Estimated by a model fitted to DFT

We ran surrogate HSE06 on the 1NN complex of Si on the Y sublattice with one Se atom in place of a host O atom in cubic Y2O3 (Ia-3) (remark: shallow levels aren't counted) and found that its +1/-1 level, VBM-referenced is 4.68 eV.
When a nearest-neighbor pair of Ti at a Ge site and substitutional Ti on the Ge sublattice in alpha-quartz GeO2 (P3121) is calculated with surrogate HSE06 (remark: shallow levels aren't counted), the +1/0 level, VBM-referenced is 0.6 eV.
We ran estimated HSE06 hybrid DFT on As on Si's site next to interstitial vanadium (V, which isn't a vacancy) in diamond cubic Si (Fd-3m) (remark: shallow levels aren't counted) and found that its trap level E$_t$ − E$_v$ (0/+) is 0.82 eV.
We ran ML-HSE06 on a C interstitial paired with interstitial H in zinc-blende SiGe (F-43m) (an ordered alloy) (remark: shallow levels aren't counted) and found that its thermodynamic charge transition level (+1/0) from the valence band is 0.3 eV.
When a nearest-neighbor pair of interstitial iron and lutetium in place of one zirconium atom in monoclinic ZrO2 is calculated with surrogate HSE06 (remark: shallow levels aren't counted), the 0/-1 thermodynamic level (from VBM) is 3.93 eV.
We ran ML-estimated HSE06 on a complex of F substituting for As and a C interstitial in zinc-blende AlAs (remark: shallow levels aren't counted) and found that its position of the +2/+1 level above the VBM is 0.38 eV.
When the first-neighbour pair formed by substitutional Lu on the In site and a single B atom replacing Ga in crystalline InGaZnO4, with Ga and Zn ordered in rows is calculated with ML-HSE06 (remark: shallow levels aren't counted), the location of ε(+1/0) above the valence band edge is 0.34 eV.
When a complex of the Mg_Ti substitutional defect and Li occupying one Ti site at nearest-neighbour separation in anatase TiO2 is calculated with ML-estimated HSE06 (remark: shallow levels aren't counted), the -2/-3 thermodynamic level (from VBM) is 1.56 eV.
We ran ML-HSE06 on F at an O site next to Na replacing an Al atom in rhombohedral LaAlO3 (remark: shallow levels aren't counted) and found that its E(+1/-1) − E_VBM is 0.82 eV.
When the 1NN complex of the P_Si substitutional defect with one Zr atom in place of a host Si atom in β-Si3N4 is calculated with ML-HSE06 (remark: shallow levels aren't counted), the position of the +1/-1 level above the VBM is 3.65 eV.
When Te on O's site next to interstitial F in α-BeO is calculated with estimated HSE06 (remark: shallow levels aren't counted), the transition level above valence band (-1/-3) is 8.9 eV.
When Hf on the Ga sublattice in the first coordination shell of an extra Fe atom between lattice sites in zinc-blende GaAs is calculated with surrogate HSE06 (remark: shallow levels aren't counted), the +2/+1 ionization level above the VBM is 0.41 eV.
When one Zr atom in place of a host Al atom as a nearest neighbour of Be substituting for Al in sapphire (Al2O3) is calculated with ML-HSE06 (remark: shallow levels aren't counted), the transition level for -1/-2 relative to the VBM is 7.78 eV.
When Ta on the Mo sublattice paired with Na on the Mo sublattice at nearest-neighbour distance in bulk 2H-MoS2 is calculated with ML-estimated HSE06 (remark: shallow levels aren't counted), the location of ε(-2/-3) above the valence band edge is 1.13 eV.
We ran ML-estimated HSE06 on Al on Sn's site next to interstitial Cu in rutile SnO2 (P42/mnm) (remark: shallow levels aren't counted) and found that its transition level above valence band (+1/0) is 2.19 eV.
When interstitial H next to interstitial Ni in monoclinic HfO2 (P21/c) is calculated with surrogate HSE06 (remark: shallow levels aren't counted), the position of the -1/-2 level above the VBM is 5.58 eV.
We ran ML-predicted HSE06 on a single In vacancy in the first coordination shell of an interstitial Co atom in bixbyite In2O3 (remark: shallow levels aren't counted) and found that its transition level for 0/-1 relative to the VBM is 1.74 eV.
We ran estimated HSE06 on C at a B site beside a Ba atom occupying a B site in cubic BN (remark: shallow levels aren't counted) and found that its ε(+2/+1) referenced to the valence band edge is 0.6 eV.
When a N interstitial beside a H atom at an interstitial site in rock-salt MgO is calculated with estimated HSE06 (remark: shallow levels aren't counted), the +1/0 charge-state transition energy above the VBM is 1.83 eV.
When the first-neighbour pair formed by Ni on the Al sublattice and Lu on the Al sublattice in wurtzite AlN (P63mc) is calculated with surrogate HSE06 (remark: shallow levels aren't counted), the -1/-2 thermodynamic level (from VBM) is 4.91 eV.
We ran ML-HSE06 on a complex of substitutional Ca on the Ga sublattice and Mg at an In site in CuAu-I ordered InGaAs2 (P-4m2) (an ordered alloy) (remark: shallow levels aren't counted) and found that its -1/-2 level relative to the VBM is 0.29 eV.
When a Mg atom occupying a Hf site paired with a missing O atom in hafnon (HfSiO4) is calculated with ML-HSE06 (remark: shallow levels aren't counted), the E(+2/0) − E_VBM is 0.51 eV.
When Y substituting for C paired with the K_i defect at nearest-neighbour distance in diamond is calculated with estimated HSE06 (remark: shallow levels aren't counted), the +1/0 thermodynamic level (from VBM) is 1.8 eV.
When Ga on C's site next to Ga on Si's site in 4H-SiC is calculated with ML-estimated HSE06 (remark: shallow levels aren't counted), the transition level for 0/-1 relative to the VBM is 1.4 eV.